Machine-learning estimates, not calculations

Crystal & Space group & Case & Method & Remark & Result \\
\hline
2H-molybdenum(IV) sulfide & P63/mmc & copper-lanthanum pair (Cu_{Mo}–La_{Mo}) & ML-predicted DFT-HSE06 & shallow levels aren't counted & trap level Et − Ev (-3/-2) 1.34 eV \\
alpha-quartz silicon dioxide & - & calcium-gallium pair (Ca_{Si}–Ga_{Si}) & ML-DFT-HSE06 & - & complex binding energy for neutral defects (> 0 is attractive) 1.98 eV \\
ZrO2 & P21/c & Se migration by the vacancy mechanism, monoclinic, on O's site, paired with a vacancy of O, charge 0 & ML-predicted DFT-HSE06 & - & migration barrier 2.92 eV \\
CuAu-I ordered InGaAs2 & - & scandium-cobalt pair (Sc_{Ga}–Co_{i}), ordered alloy & ML-predicted DFT-HSE06 & shallow levels aren't counted & trap level Et − Ev (+1/+2) 0.04 eV \\
aluminium nitride & P63mc & boron diffusing interstitially, wurtzite, charge state +1 & ML-predicted DFT-HSE06 & - & migration barrier 1.33 eV \\
titania & P42/mnm & chromium diffusing interstitially, rutile, charge state +6 & ML-DFT-HSE06 & - & migration barrier 0.86 eV \\
tungsten disulphide & P63/mmc & germanium diffusing interstitially, bulk 2H, charge state -2 & estimated DFT-r2SCAN & - & migration barrier 1.15 eV \\
wurtzite ZnO & P63mc & Ni on Zn's site next to interstitial Li & ML-predicted DFT-HSE06 & - & complex binding energy for neutral defects (> 0 is attractive) 0.04 eV \\
carbon & Fd-3m & silver diffusing interstitially, diamond-cubic, charge state -1 & ML-DFT-r2SCAN & - & migration barrier 5.3 eV \\
germanium & Fd-3m & ruthenium diffusing interstitially, diamond-cubic, charge state +1 & ML-estimated DFT-HSE06 & - & migration barrier 0.6 eV \\
hafnium orthosilicate & I41/amd & silicon-iron pair (Si_{Hf}–Fe_{i}) & ML-estimated DFT-HSE06 & shallow levels aren't counted & trap level Et − Ev (+2/+3) 1.56 eV \\
lanthanum(III) oxide & P-3m1 & vacancy-assisted diffusion of substitutional chlorine on oxygen sites, hexagonal, charge state -1 & surrogate DFT-r2SCAN & - & migration barrier 2.66 eV \\
SiC & P63mc & Cr migration by the interstitial mechanism, 4H, charge +2 & ML-DFT-r2SCAN & - & migration barrier 3.25 eV \\
zinc-blende SiGe & F-43m & copper-iron pair (Cu_{Ge}–Fe_{i}), ordered alloy & ML-predicted DFT-HSE06 & shallow levels aren't counted & trap level Et − Ev (-1/0) 0.44 eV \\
zinc-blende ZnSe & F-43m & titanium-beryllium pair (Ti_{Zn}–Be_{i}) & estimated DFT-HSE06 & - & complex binding energy for Ti_{Zn} (q = 0) + Be_{i} (q = +2) -> (Ti_{Zn}-Be_{i}) (q = +2) (> 0 is attractive) 0.45 eV \\
MgO & Fm-3m & La on Mg's site next to interstitial Co & estimated DFT-HSE06 & shallow levels aren't counted & trap depth Ec − Et (0/+1) 1.1 eV \\
bixbyite indium sesquioxide & - & zinc-beryllium pair (Zn_{In}–Be_{i}) & ML-estimated DFT-HSE06 & - & complex binding energy for neutral defects (> 0 is attractive) 3.25 eV \\
h-boron nitride & - & barium-iron pair (Ba_{B}–Fe_{i}) & ML-estimated DFT-HSE06 & - & complex binding energy for Ba_{B} (q = 0) + Fe_{i} (q = +1) -> (Ba_{B}-Fe_{i}) (q = +1) (> 0 is attractive) 2.47 eV \\
sinoite (disilicon dinitride oxide) & - & germanium-sulfur pair (Ge_{Si}–S_{N}) & ML-estimated DFT-HSE06 & - & complex binding energy for neutral defects (> 0 is attractive) 1.21 eV \\
wurtzite GaN & P63mc & Sn on Ga's site next to interstitial Fe & ML-predicted DFT-HSE06 & - & complex binding energy for p-type limit, EF = Ev (> 0 is attractive) -1.33 eV \\
trisilicon tetranitride & P63/m & zinc diffusing interstitially, β-phase, charge state +1 & ML-DFT-r2SCAN & - & migration barrier 0.13 eV \\
stannic oxide & P42/mnm & germanium diffusing interstitially, rutile, charge state +2 & estimated DFT-r2SCAN & - & migration barrier 1.05 eV \\
HfO2 & Pca21 & Cu on Hf's site next to interstitial O & surrogate DFT-HSE06 & shallow levels aren't counted & trap level Et − Ev (-1/0) 1.36 eV \\
GaAs & F-43m & vanadium migration by the interstitial mechanism, zinc-blende, charge +3 & ML-predicted DFT-r2SCAN & - & migration barrier 1.28 eV \\